Note: every value here is a machine-learned estimate of the named method's result; none was calculated or measured. Some random noise has been added.

The relaxed work of adhesion for Au(001) on scheelite-type CaMoO4(001) with H at an areal density of 2.8 nm^-2 between them (remark: not checked against measurements), according to estimated r2SCAN, is 0.06 J/m2.
Here the separation energy per unit area (after relaxation, impurity kept on the side that minimizes the energy) for an overlayer of Co(0001) on quartz-type SiO2(0001) with H at 0.23 monolayer coverage at the buried interface (remark: not checked against measurements) is given by estimated r2SCAN as 0.3 J/m².
[estimated r2SCAN+rVV10] The relaxed film-substrate work of separation for the Au(001)/WB(112) (α-MoB structure) boundary decorated with O at 0.44 monolayer coverage (remark: this method has passed no lab check, and failed one on pairs that react) is 0.9 J/m².
Note that the estimated r2SCAN relaxed separation energy per unit area for Bi(0001) on zircon-type ZrSiO4(101) with an amount of C equivalent to 0.75 ML where the two meet (remark: not checked against measurements) is 0.49 J/m2.
Note that the estimated r2SCAN relaxed interfacial work of separation for In(101) on RuO2(110) (rutile structure) with C impurities at 4.1e14 cm⁻² between them (remark: not checked against measurements) is 0.7 J/m2.
For the relaxed film-substrate work of separation for the Al3Sc(111)/Ti-ended TiB2(0001) (aluminium diboride structure) boundary decorated with Si at an areal density of 1.9 nm^-2 (remark: not checked against measurements), the estimated r2SCAN value is 3.36 J/m2.
Estimated relaxed work of separation (cost per unit area of detaching the film, with the impurity on the more favourable face) for Ag(001) on CuAl2-type Ta2B(101) with 1.1e15 atoms/cm² of N where the two meet (remark: this method has passed no lab check, and failed one on pairs that react) (estimated r2SCAN+rVV10): 1.32 J/m².
According to estimated r2SCAN+rVV10, the separation energy per unit area (after relaxation, impurity kept on the side that minimizes the energy) for the Sn(100)/YF3(010) (β-YF3 structure) interface with 1.3e15 Cl atoms per square centimetre (remark: this method failed a lab check: a work of adhesion's change between two substrates) equals 0.37 J/m².
Based on estimated r2SCAN+rVV10, the work of separation after relaxation for Cu(111) deposited over 7.0 S atoms per square nanometre on TeO2(101) (paratellurite structure) (remark: this method failed a lab check: a work of adhesion's change between two substrates) is estimated at about 0.4 J/m2.
Applied to an overlayer of Ru(0001) on Ta2C(01-12) (anti-CdI2 structure) with 9.9 atoms of H per square nanometre at the buried interface (remark: this method has passed no lab check, and failed one on pairs that react), estimated r2SCAN+rVV10 gives the relaxed work of separation as 3.6 J/m².
At the estimated r2SCAN+rVV10 level, the relaxed separation work for an overlayer of Pt(111) on andalusite-type Al2SiO5(101) with Ti at an areal density of 13.3 nm^-2 at the buried interface (remark: this method failed a lab check: a work of adhesion's change between two substrates) is 1.4 J/m².
